# Neural-network predictions for possibly hypothetical materials (not first-principles results)

* barium yttrium fluoride (Ba7YF17) [F-43m], (110) surface plane: ML-r²SCAN predicted Eg,surf 6.36 eV
* (110) LuSr2SbO6 surface [Fm-3m]: ML-r²SCAN predicted Eg,surf 2.66 eV
* calcium tin oxide (Ca3Sn2O7) [I4/mmm], (101) surface plane: ML-r²SCAN predicted Eg,surf 2.35 eV
* (102) MgBaAsCl surface [P4/nmm]: ML-r²SCAN predicted Eg,surf 1.74 eV
* calcium copper fluoride (CaCuF4) [I4/mcm], (001) surface plane: ML-r²SCAN predicted Eg,surf 2.05 eV
* H4SeO5 [C2/c], (110) surface: ML-r²SCAN predicted Eg,surf 4.61 eV
* C11H10Cl2CuIN2Te2 [P-1], (100) surface: ML-r2SCAN+rVV10 predicted Eg,surf 1.32 eV
* yttrium palladium tungsten oxide (Y11PdW12O48) [Pm], (001) surface plane: ML-r2SCAN+U predicted Eg,surf 0.88 eV